{"compound": "tetragonal ZnRb3H5", "space_group": "#140", "system": "Cu interstitial (Cu(i))", "method": "ML-r²SCAN with HSE06 band edges", "remark": "further charges may be stable", "transition level below conduction band (0/-1) [eV]": 0.8}
{"compound": "monoclinic Sn3Ag6YLa8", "space_group": "#8", "method": "ML-r2SCAN", "unscreened plasma energy of free electrons [eV]": 1.6}
{"compound": "CsBI3", "space_group": "Pnnm", "method": "ML-r²SCAN+rVV10", "hole density of states mass [m_e]": 3.1}
{"compound": "triclinic SbSeS2", "space_group": "#1", "method": "ML-r²SCAN + spin-orbit coupling", "conduction spin splitting [meV]": 48}
{"compound": "hexagonal Al4GeC4", "space_group": "#186", "system": "at T = 300 K", "method": "ML-r2SCAN", "lattice thermal conductivity in 100 nm grains [W/(m K)]": 13}
{"compound": "rhombohedral NpFrBr6", "space_group": "#166", "method": "ML-r²SCAN+rVV10", "distance to the next valence band of its spin [eV]": 0.06}
{"compound": "monoclinic Tl2NaCsO2", "space_group": "#8", "method": "ML-r²SCAN shifted to the HSE06 gap", "direct absorption at 589 nm [per μm]": 0}
{"compound": "orthorhombic Pt4ScV", "space_group": "#65", "method": "ML-r2SCAN", "least unscreened plasma energy over polarisations [eV]": 3.2}
{"compound": "tetragonal WIr10MoV8", "space_group": "#81", "method": "ML-r2SCAN", "absorption of a small sphere in water (700 to 1350 nm) [μm²/μm³]": 3.8}
{"compound": "orthorhombic Ca2Pt2Y5", "space_group": "#64", "method": "ML-r2SCAN", "cohesive energy with spin-orbit coupling [eV/atom]": 4.5}
{"compound": "K9Sr2Ce6FeO18", "space_group": "Amm2", "method": "ML-r²SCAN+U", "permittivity at 633 nm (ε2)": 0}
{"compound": "monoclinic LaSeO4F", "space_group": "#12", "method": "ML-r²SCAN shifted to the HSE06 gap", "birefringence at 589 nm": 0.04}